Predictions of a model fitted to DFT for known or invented materials

Calculations on amorphous Zr57B26Si12Ti5 oxynitride with 36% N with ML-DFT-r2SCAN (remark: a learned potential made the glass) yield a static dielectric constant of 18.9.
Calculations on CuBiAlO4 (P4122) with ML-r2SCAN+U yield a bulk modulus of 141 GPa.
With ML-DFT-r2SCAN, we obtain for the (110) facet of tetragonal MnCo₂Al₄ (#123) a work function of 4.63 eV.
With ML-r2SCAN+U and HSE06, we obtain for monoclinic NaAg₂CuHf₂O₆ (#12) an electronic permittivity of 4.27.
With ML-r2SCAN+rVV10, we obtain for the PdS₂ monolayer/HfTe₂ interface a unrelaxed work of separation of 0.26 J/m².
Calculations on triclinic Cs₄GaSn₄IrSe₇ (#2) with ML-DFT-r2SCAN (remark: without LO-TO splitting) yield a top optical phonon of 264 cm⁻¹.
With ML-DFT-r2SCAN, we obtain for rhombohedral AcPr₂Br₉ (#167) an electronic permittivity of 3.78.
Calculations on monoclinic Mn₅SO₈ (#12) with ML-r2SCAN+U (remark: without LO-TO splitting) yield a top optical phonon of 846 cm⁻¹.
With ML-r2SCAN with HSE06's shift, we obtain for melt-quenched amorphous Ge₀.₂₁Te₀.₁₄Se₀.₆₅ (remark: a learned potential made the glass; this method failed a lab check) an estimated Tauc gap of 1.43 eV.
With ML-DFT-r2SCAN, we obtain for ZnIGaGeN4 (I-4) (temperature: 300) a mean lattice thermal conductivity with one isotope of each element at 300 K by the Boltzmann equation in r2SCAN of 17.4 W/(m K).
Calculations on monoclinic Hg₂Sc₄O₂SeS₄Br₂ (#6) with ML-r2SCAN+rVV10 yield a shear modulus of 19.9 GPa.
Calculations on the (110) surface of Mg3MoN4 (Pmn21) (from the bulk band edges) with ML-DFT-HSE06 yield an ionization potential of 5.34 eV.
Calculations on tetragonal Cr₂Co₃Pt (#123) with ML-DFT-r2SCAN yield a plasma frequency of 4.02 eV.
With ML-RPBE, we obtain for the (001) facet of tetragonal CaZnIn₂S₅ (#121) an adsorption energy of OH by RPBE of 1.00 eV.
With ML-DFT-HSE06, we obtain for cubic Pb₂ScNbO₆ (#205) an estimated band gap of 3.70 eV.
Calculations on the (201̄) facet of monoclinic RbZn₂VMoS₈ (#14) with an ML model of the study of adsorption in HSE06 (starting from r2SCAN's structures) yield an adsorption energy of OH by HSE06 of 1.03 eV.